Machine-learning estimates, not calculations

* diamond-cubic Ge, S at a Ge site paired with Te substituting for Ge: ML-predicted HSE06 neutral complex dissociation energy 1.67 eV
* zinc-blende GaAs, complex of Cu in place of one Ga atom and I replacing an As atom: ML-predicted HSE06 binding energy evaluated at the valence band's top 0.95 eV
* 4H-SiC (P63mc), complex of a copper interstitial and a fluorine interstitial: surrogate HSE06 neutral complex dissociation energy 3.64 eV
* anatase TiO2, Y_Ti-Cr_i pair: ML-HSE06 defect-pair binding energy for Y_Ti(-1) + Cr_i(0) → Y_Ti–Cr_i(-1) 0.18 eV
* alpha-quartz SiO2 (P3221), nearest-neighbor pair of a Na_i interstitial and a vacant Si site: ML-HSE06 binding energy when E_F lies at the valence band's top 0.27 eV
* wurtzite AlN, Si on N's site next to a vacancy of N: ML-predicted HSE06 binding energy (positive if they attract) (Si_N(0) + v_N(+1) → Si_N–v_N(+1)) 0.85 eV
* α-Al2O3, O substituting for Al paired with interstitial F: estimated HSE06 equilibrium binding energy at the conduction band's bottom -0.25 eV
* wurtzite GaN, nearest-neighbor pair of a lithium atom at an interstitial site and a missing nitrogen atom: ML-estimated HSE06 binding energy when E_F lies at mid-gap -0.19 eV
* zinc-blende CdTe, Ti on Cd's site next to interstitial Cr: surrogate HSE06 complex binding energy with E_F at the valence band's top -0.88 eV
* bulk 2H-WSe2, Mo on W's site next to Sc on W's site: surrogate HSE06 complex binding energy, Mo_W(0) + Sc_W(+1) → Mo_W–Sc_W(+1) 0.04 eV
* β-Si3N4, Li on Si's site next to Zr on Si's site: ML-estimated HSE06 binding energy associated with Li_Si(-3) + Zr_Si(0) → Li_Si–Zr_Si(-3) 0.44 eV
* BN (F-43m), complex of Zn substituting for B and a single As atom replacing N at nearest-neighbour separation: surrogate HSE06 energy released by the reaction As_N(0) + Zn_B(0) → As_N–Zn_B(0) 1.08 eV
* SiGe, ordered as zinc blende (the real alloy is random), interstitial Na next to interstitial O: ML-predicted HSE06 binding energy with pair and constituents neutral 0.33 eV
* InGaZnO4 (P2/m), O atom at an interstitial site beside P at a Ga site, an ordered alloy: ML-HSE06 binding energy, neutral complex from neutral partners 2.32 eV
* bulk 2H-WS2, La atom occupying a W site paired with Re at a W site: estimated HSE06 binding energy, neutral complex from neutral partners 1.48 eV
* diamond, N on C's site next to Si on C's site: estimated HSE06 binding energy (attraction positive) for N_C(0) + Si_C(0) → N_C–Si_C(0) 1 eV
* diamond cubic Si (Fd-3m), interstitial H next to interstitial vanadium (V, which isn't a vacancy): surrogate HSE06 pairing energy (Fermi energy at mid-gap, isolated defects minus complex) 1.48 eV
* HfZrO4 (Pc), extra, interstitial N atom beside a Mn atom at an interstitial site, an ordered alloy: ML-HSE06 association energy for Mn_i(+2) + N_i(-1) → Mn_i–N_i(+1) 1.27 eV
* bixbyite In2O3 (Ia-3), Al on In's site next to Mo on In's site: ML-predicted HSE06 binding energy of the +1 complex 0.01 eV
* β-Ga2O3 (C2/m), nearest-neighbor pair of a Co_i interstitial and a Ga vacancy: ML-HSE06 binding energy (positive if they attract) (v_Ga(-2) + Co_i(+2) → v_Ga–Co_i(0)) 3.84 eV
* rutile SnO2, nearest-neighbour pair of As substituting for O and the F_O substitutional defect: estimated HSE06 binding energy with the Fermi level at mid-gap 0 eV
* monoclinic ZrO2, C substituting for O directly beside the S_O substitutional defect: estimated HSE06 fixed-charge binding energy (q = +2) 1.52 eV
* cubic Y2O3 (Ia-3), Ca on the Y sublattice and Ta occupying one Y site on neighbouring sites: ML-estimated HSE06 binding energy in the neutral charge state 4.66 eV
* α-CaF2, one Ba atom in place of a host Ca atom with substitutional Hf on the Ca site as its nearest neighbour: ML-estimated HSE06 stabilization energy of the pair in Ba_Ca(0) + Hf_Ca(-1) → Ba_Ca–Hf_Ca(-1) 0.31 eV
* cubic Sc2O3, Li_Sc-Co_i complex: surrogate HSE06 binding energy (positive if they attract) (Li_Sc(-2) + Co_i(+1) → Li_Sc–Co_i(-1)) 1.17 eV
* zinc-blende InP, P on the In sublattice adjacent to a single B atom replacing In: ML-predicted HSE06 association energy for B_In(0) + P_In(+1) → B_In–P_In(+1) 0.12 eV
* A-type La2O3, pair made of vanadium at an interstitial site and strontium replacing lanthanum: ML-estimated HSE06 association energy for EF = Ev + Eg/2 (positive if bound) 0.72 eV
* polar orthorhombic HfO2, single C atom replacing O and one Cr atom in an interstitial position side by side: surrogate HSE06 energy released by the reaction C_O(0) + Cr_i(+1) → C_O–Cr_i(+1) 2.22 eV
* zinc-blende GaSb (F-43m), Mo on Ga's site next to a vacancy of Sb: ML-HSE06 stabilization energy of the pair in Mo_Ga(0) + v_Sb(+1) → Mo_Ga–v_Sb(+1) 0.71 eV
* MgO (Fm-3m), Ca on the Mg site next to a Co atom at an interstitial site: surrogate HSE06 equilibrium binding energy at mid-gap 0.12 eV